# Properties predicted by machine learning for possibly hypothetical materials

At the ML-r2SCAN+rVV10 level, Mn at infinite dilution in Bi (space group #166) shows a heat of solution with respect to the pure elemental solute of 1.04 eV.
At the ML-r2SCAN+rVV10 level, the (0001) La₃BiS surface (space group #164) shows an electron work function of 3.25 eV.
According to ML-r2SCAN+U, FeZnAs2O7 (space group P21/c) has a G-modulus of 40.8 GPa.
According to ML-r2SCAN+rVV10, amorphous zinc-tellurium-selenium (8 at.% Zn, 29 at.% Te and 63 at.% Se) (remark: a learned potential made the glass) has a mass density of 4.89 g/cm³.
At the ML-r2SCAN+rVV10 level, the VN(100)/1L-MoSSe (S side down) contact shows a work of adhesion W_adh for rigid separation of 0.72 J/m².
According to ML-r2SCAN, VC₅Si₄ (space group #123) has a bulk elastic modulus of 254 GPa.
At the ML-r2SCAN level, CaSnOsO₆ (space group #163) shows a bulk elastic modulus of 105 GPa.
According to ML-r2SCAN+rVV10, Rb₃KU₂Se₆ (space group #12) has a G-modulus of 17.2 GPa.
At the ML-r2SCAN level, Li₃Cr₃Sb₂AsO₁₈ (space group #2) shows an electronic contribution to the dielectric constant of 3.70.
According to ML-r2SCAN on a learned potential's paths, v_Cs migration in Ba₂Cs₂NiO₂Se₂ (space group #139) (ion charge: 1, path: the easiest) has an E_mig of 0.55 eV.
According to ML-r2SCAN with HSE06 band edges, N on Na's site in Na4MoO2N2 (space group P-1) (in the growth that favours it most) (remark: further charges may be stable) has a formation energy (EF = Eg/2) of 3.56 eV.
According to ML-r2SCAN+rVV10 with HSE06 band edges, NiAl(110) on NaCl(110) (rock salt structure) has an n-type Schottky barrier height of 3.05 eV.
According to an ML model of a dielectric-dependent hybrid + spin-orbit coupling, the junction between β-Ga₂O₃ and β-(AlₓGa₁₋ₓ)₂O₃ (x = 0.75) grown on β-Al₀.₂₅In₀.₂₅Ga₁.₅O₃(2̄01) (remark: this method failed a lab check) has a conduction band discontinuity ΔEc (positive if higher in β-Al₁.₅Ga₀.₅O₃) of 1.17 eV.
At the ML-r2SCAN+rVV10 level, Sr₂MgRh (space group #160) shows an estimated Eg of 0.00 eV.
According to ML-HSE06, Sb on Se's site in CdMnSe2 (space group P3m1) (remark: further charges may be stable) has a (+1/0) charge transition level above the VBM of 0.43 eV.
According to ML-r2SCAN+rVV10, a trigonal Ta₂C(011̄1)/cubic Ge(100) junction (remark: this method failed a lab check) has an interfacial work of separation of 2.51 J/m².
At the ML-r2SCAN+rVV10 level, a cubic Ar(100)/hexagonal YB₂(101̄1) junction (remark: this method failed a lab check) shows an interfacial work of separation of 0.23 J/m².
According to ML-r2SCAN+U, the (001) surface of BaCe2NiO5 (space group Pnma) (from the bulk band edges) has an ionization potential of 2.79 eV.
At the ML-r2SCAN level, the (0001) AgZn surface (space group #166) shows an electron work function of 4.26 eV.
At the ML-r2SCAN+rVV10 level, a-IGZO (Zn:Ga:In = 57:29:14) (remark: a learned potential made the glass) shows a ΔE_form of -1.72 eV/atom.
At the ML-HSE06 + spin-orbit coupling level, the junction between Si₀.₆₈₇₅Ge₀.₂₈₁₂₅Sn₀.₀₃₁₂₅ and Si₁₋ₓGeₓ (x = 0.375) grown on Si(001) (remark: this method failed a lab check) shows a valence band discontinuity ΔEv (positive if higher in Si₀.₆₈₇₅Ge₀.₂₈₁₂₅Sn₀.₀₃₁₂₅) of 0.02 eV.
According to ML-r2SCAN+U, SrCu2TeO6 (space group R3) (at 300 K) has a phonon thermal conductivity of the isotopically pure crystal of 2.80 W m-1 K-1.
According to ML-r2SCAN, TiSe on ZnSe(001) has an interfacial energy γ of 0.35 J/m².
At the ML-r2SCAN level, La₃ThBi₃ (space group #161) shows a bulk elastic modulus of 57 GPa.
At the ML-r2SCAN with HSE06 band edges level, Nb replacing Hf in HfSi₃O₈ (space group #121) (remark: further charges may be stable) shows a (+1/0) charge transition level above the VBM of 3.70 eV.
According to ML-r2SCAN, Ta₃Mn₂In₂Pt₉W (space group #107) has a free-carrier plasma frequency of 3.12 eV.
At the ML-r2SCAN level, Tb4TiSnS5O5 (space group P-1) shows a valence-band hole effective mass of 1.12 m_e.
According to ML-r2SCAN+U, Sc₂MnHfO₆ (space group #14) has an electron band mass of 3.7 m_e.
At the ML-r2SCAN+rVV10 level, C₂₃H₁₃Cl₂VO (space group #2) shows a valence-band hole effective mass of 12.0 m_e.
At the ML-r2SCAN+rVV10 with HSE06 band edges level, cubic Ge(100) contacted by tetragonal NbAs(001) (remark: this method failed a lab check) shows an n-type Schottky barrier height of 0.67 eV.
According to ML-PBEsol, Rb₃Y₃BeCl₅ (space group #155) has an electron-phonon resistivity at 300 K of 72 μΩ cm.
According to ML-r2SCAN+rVV10 with HSE06 band edges, an As-on-Ga antisite in chalcopyrite-ordered InGaAs₂ (in the growth that favours it most) (remark: further charges may be stable) has a formation energy (EF = Eg/2) of 1.24 eV.